Rough figures, taken from calculations and perturbed at random

[approximate HSE06] monoclinic ZrO2 [P21/c], Mg on Zr's site next to Mg on Zr's site (remark: the host may rearrange around Mg_Zr–Mg_Zr(0)): association energy (Mg_Zr (q = 0) + Mg_Zr (q = 0) → (Mg_Zr–Mg_Zr) (q = 0), > 0 is attractive) = 0.97 eV
[approximate HSE06] monoclinic hafnium dioxide [P21/c], Ti-Zr pair (TiHf–ZrHf): association energy (Ti_Hf (q = -1) + Zr_Hf (q = 0) → (Ti_Hf–Zr_Hf) (q = -1), > 0 is attractive) = -0.23 eV
[approximate HSE06] GaN [P63mc], As migration by the interstitial mechanism, wurtzite, charge +3: migration energy for two-dimensional diffusion in the (0 0 1) plane = 1.64 eV
[approximate HSE06] α-quartz silicon dioxide, Al-B pair (AlSi–BSi) (remark: the host may rearrange around Al_Si–B_Si(0)): association energy (Al_Si (q = 0) + B_Si (q = 0) → (Al_Si–B_Si) (q = 0), > 0 is attractive) = 1.15 eV
[approximate HSE06] indium gallium zinc oxide [P2/m], W-H pair (W_In–H_i), modeled as an ordered alloy: association energy (W_In (q = +1) + H_i (q = +1) → (W_In–H_i) (q = +2), > 0 is attractive) = -0.24 eV
[approximate HSE06] bixbyite indium sesquioxide, Hf-vacancy pair (HfIn–VO): association energy (Hf_In (q = +1) + Va_O (q = +1) + e⁻ → (Hf_In–Va_O) (q = +1), > 0 is attractive) = -0.08 eV
[approximate HSE06] α-Al2O3 [R-3c], C on O's site next to N on O's site: trap level Et − Ev (2+/+) = 3.38 eV
[approximate HSE06] elemental silicon, vanadium diffusing interstitially, doubly positive, unpaired electrons: 3: 3D migration barrier = 1.8 eV
[approximate r2SCAN] GeO2 [P42/mnm], Ta migration by the interstitial mechanism, rutile, charge +5 (remark: r2SCAN's barrier changed by -0.85 eV from the smaller supercell to the larger, so it may not be converged in the cell's size; In r2SCAN a form with the displaced host atom further from the guest, or the host further rearranged, lies up to 0.8 eV below the lowest compact form): 3D migration barrier = 2.42 eV
[approximate r2SCAN] SiC [F-43m], H migration by the interstitial mechanism, 3C, charge -1 (remark: The final single points moved r2SCAN's barrier by -0.21 eV, so it depends on the k-points, or on which electronic state a run finds; At the lowest form or the saddle a carrier is only weakly bound, and spreads over much of the supercell): 3D migration barrier = 1.52 eV
[approximate r2SCAN] nickel, diffusion of Ni-site Nb via Ni vacancies: 3D migration barrier = 0.97 eV
[approximate HSE06] germanium, P-F pair (P_Ge–F_i): association energy (P_Ge (q = +1) + F_i (q = -1) → (P_Ge–F_i) (q = 0), > 0 is attractive) = 0.36 eV
[approximate HSE06] magnesia, Li-Na pair (LiMg–NaMg): association energy (EF at midgap, > 0 is attractive) = -0.41 eV
[approximate HSE06] β-trisilicon tetranitride, Al-Mg pair (AlSi–MgSi): association energy (Al_Si (q = 0) + Mg_Si (q = 0) → (Al_Si–Mg_Si) (q = 0), > 0 is attractive) = 0.27 eV
[approximate HSE06] wurtzite AlN [P63mc], Hf on Al's site next to interstitial N: trap depth Ec − Et (+/0) = 3.91 eV
[approximate HSE06] zinc(II) selenide, Al-Cl pair (AlZn–ClSe) (remark: the host may rearrange around Al_Zn–Cl_Se(0)): association energy (EF at the CBM, > 0 is attractive) = 0.12 eV
[approximate HSE06] C-type scandium(III) oxide, N-Si pair (NO–SiSc): association energy (N_O (q = +3) + Si_Sc (q = +1) → (N_O–Si_Sc) (q = +4), > 0 is attractive) = 1.06 eV
[approximate HSE06] zinc-blende GaAs [F-43m], B on Ga's site next to S on As's site: association energy (B_Ga (q = 0) + S_As (q = +1) + e⁻ → (B_Ga–S_As) (q = 0), > 0 is attractive) = -0.08 eV
[approximate HSE06] cadmium(II) telluride, Cl-H pair (Cl_Te–H_i): trap level Et − Ev (2+/0) = 0.64 eV
[approximate HSE06] α-SnO [P4/nmm], F on O's site next to F on O's site: association energy (F_O (q = +1) + F_O (q = +1) → (F_O–F_O) (q = +2), > 0 is attractive) = -0.26 eV
[approximate HSE06] zinc-blende SiGe [F-43m], P on Si's site next to P on Si's site, an ordered alloy (remark: P_Si–P_Si(+2) can rearrange into a lower defect; P_Si–P_Si can rearrange into a lower defect; P_Si(+1) can rearrange into a lower defect): association energy (P_Si (q = +1) + P_Si (q = +1) → (P_Si–P_Si) (q = +2), > 0 is attractive) = 0.01 eV
[approximate HSE06] zircon-type hafnium orthosilicate, vacancy-H pair (Va_O–H_i): association energy (Va_O (q = +2) + H_i (q = +1) → (Va_O–H_i) (q = +3), > 0 is attractive) = -0.11 eV
[approximate HSE06] gallium(III) antimonide, Zn-vacancy pair (ZnGa–VGa) (remark: the host may rearrange around Zn_Ga–v_Ga(0)): trap level Et − Ev (0/2−) = -0.32 eV
[approximate HSE06] beta-gallia, Ge-S pair (GeGa–SO) (remark: Ge_Ga–S_O(+5) may not be converged; the host may rearrange around Ge_Ga–S_O(+5); S_O(+4) may not be converged; the host may rearrange around S_O(+4)): association energy (Ge_Ga (q = +1) + S_O (q = +4) → (Ge_Ga–S_O) (q = +5), > 0 is attractive) = -0.84 eV